Estimates for ideal, clean interfaces

Fm-3m CaF2(111) on Cmc21 Rb2S3(110) was studied in surrogate r²SCAN+rVV10, where its W_sep equals 0.29 J/m^2.
NbRh3(111)/iron platinum (101) was studied in surrogate r²SCAN+rVV10, where its W_sep equals 4.65 J/m^2.
Within surrogate r²SCAN+rVV10, tin tungstate (010)/zinc germanium nitride (010) is found to have a W_sep of 1.1 J/m^2.
B-terminated ditantalum boride (001) with a nickel monoaluminide (110) overlayer was studied in surrogate r²SCAN+rVV10 (remark: this method has passed no lab check, and failed one on pairs that react), where its W_sep equals 3.59 J/m^2.
Cu(111) on Y2SiO5(001) (X2 oxyorthosilicate structure) was studied in surrogate r²SCAN+rVV10 (remark: this method failed a lab check: a work of adhesion's change between two substrates), where its W_sep equals 0.9 J/m^2.
Within surrogate r²SCAN+rVV10, ditantalum boride (001)/InGaP2(100) [zincblende (110)] (remark: this method failed a lab check: work of separation) is found to have a W_sep of 3.2 J/m^2.
Within surrogate r²SCAN+rVV10, P42/mnm MoO2(001) on I4/mmm Ca2ZnN2(001) (remark: this method failed a lab check: work of separation) is found to have a W_sep of 2.15 J/m^2.
Within surrogate r²SCAN+rVV10, LaPb3(100)/gallium fluoride (10-14) (remark: this method failed a lab check: work of separation) is found to have a W_sep of 1.59 J/m^2.
I4/mcm BaTe2(112) on I4/mmm Pr2O2Te(101) was studied in surrogate r²SCAN+rVV10, where its W_sep equals 0.73 J/m^2.
tungsten disilicide (101) with a lead(001) overlayer was studied in surrogate r²SCAN+rVV10 (remark: this method has passed no lab check, and failed one on pairs that react), where its W_sep equals 1.4 J/m^2.
RbLaSe2(0001)/Ba2Bi2O5(100) was studied in surrogate r²SCAN+rVV10, where its W_sep equals 0.36 J/m^2.
tetraindium triselenide (010)/indium phosphide (100) was studied in surrogate r²SCAN+rVV10, where its W_sep equals 0.43 J/m^2.
zinc phosphide (001)/Sr3Sn2O7(100) was studied in surrogate r²SCAN+rVV10, where its W_sep equals 1.05 J/m^2.
chromium monoboride (111)/AlInAs2(112) [zincblende (110)] was studied in surrogate r²SCAN+rVV10 (remark: this method failed a lab check: work of separation), where its W_sep equals 1.67 J/m^2.
Within surrogate r²SCAN+rVV10, R-3m Ti5Al2C3(0001) on P63/mmc Ho(10-11) is found to have a W_sep of 2.92 J/m^2.
lanthanum rhodate (100)/trigonal silicon nitride (10-10) was studied in surrogate r²SCAN+rVV10, where its W_sep equals 3.5 J/m^2.